Rough figures, taken from calculations and perturbed at random.

Our approximate HSE06 hybrid DFT estimate of the pairing energy (positive means attraction) for neutral pair from neutral constituents for interstitial nitrogen adjacent to interstitial carbon in diamond cubic Si is about 3.1 eV.
For the carbon self-interstitial adjacent to a magnesium dopant on a silicon site in 4H-SiC (remark: Mg_Si–C_i can rearrange into a lower defect), we find the approximate HSE06 hybrid DFT pairing energy (positive means attraction) for neutral pair from neutral constituents to be about 3.56 eV.
The short answer is that the approximate HSE06 hybrid DFT pairing energy (positive means attraction) for neutral pair from neutral constituents for an oxygen vacancy adjacent to an aluminum dopant on a titanium site in tetragonal SrTiO3 (I4/mcm, #140) (remark: sensitive to the host's soft mode; the perfect host can distort, which the reference lacks) is about 2.53 eV.
Approximate HSE06 hybrid DFT pairing energy (positive means attraction) for neutral pair from neutral constituents for a tungsten vacancy adjacent to a niobium dopant on a tungsten site in 2H-WS2 (P63/mmc, #194): about 0.1 eV.
Modelling a titanium dopant on a gallium site adjacent to a carbon dopant on an oxygen site in β-Ga2O3 with approximate HSE06 hybrid DFT, one finds that the pairing energy (positive means attraction) for neutral pair from neutral constituents is about 0.32 eV.
Checked the approximate HSE06 hybrid DFT pairing energy (positive means attraction) for neutral pair from neutral constituents for a tungsten dopant on a hafnium site adjacent to a lutetium dopant on a hafnium site in monoclinic HfO2 and got about 3.41 eV.
Modelling C on S's site next to C on S's site in 2H-MoS2 (P63/mmc) with approximate HSE06 hybrid DFT, one finds that the pairing energy (positive means attraction) for neutral pair from neutral constituents is about -0.19 eV.
Our approximate HSE06 hybrid DFT estimate of the pairing energy (positive means attraction) for neutral pair from neutral constituents for Na on Cd's site next to interstitial H in zinc-blende CdTe (F-43m) is about 1.93 eV.
The approximate HSE06 hybrid DFT functional places the pairing energy (positive means attraction) for neutral pair from neutral constituents for a hafnium dopant on an aluminum site adjacent to a hafnium dopant on an aluminum site in rhombohedral LaAlO3 (remark: the host may rearrange around Hf_Al–Hf_Al(0)) at 0.5 eV.
